Source of all values: a machine-learned model estimating the named method's output, not calculations or measurements. Some random noise has been added.

The surrogate HSE06 association energy for neutral pair from neutral constituents (positive = bound) for As-site S next to Al-site Be in AlAs (aluminum arsenide) is 1.9 eV.
For MoSe<sub>2</sub> monolayer containing F on the Se sublattice and the Ti adatom as nearest neighbours, we find the surrogate HSE06 pair binding energy (neutral charge states, negative if unbound) to be 3.44 eV.
Surrogate HSE06 binding energy (positive if they attract) (between neutral defects) for Ag on Si's site next to interstitial vanadium in beta-Si3N4 (P63/m): 8.46 eV.
At the surrogate HSE06 level, the binding energy (positive if they attract) (between neutral defects) for In on Sn's site next to Mg on Sn's site in alpha-SnO (P4/nmm) is 0.1 eV.
The surrogate HSE06 value of the association energy (neutral defects, positive if bound) for interstitial B next to interstitial Li in MgO (Fm-3m) is about 1.79 eV.
Turning to a carbon–tungsten defect pair (C_N–W_B) in zincblende BN, the surrogate HSE06 binding energy (neutral defects, energy cost of separating the pair) amounts to 2.09 eV.
The surrogate HSE06 number for the binding energy Eb (isolated defects minus complex) for neutral defects of a nearest-neighbor B(i)–La(Ga) pair in GaN is about 0.8 eV.
Surrogate HSE06 predicts the pair binding energy (neutral pair from neutral constituents, energy cost of separating the pair) for B_i–Cu_i in θ-Al2O3 to be 0.7 eV.
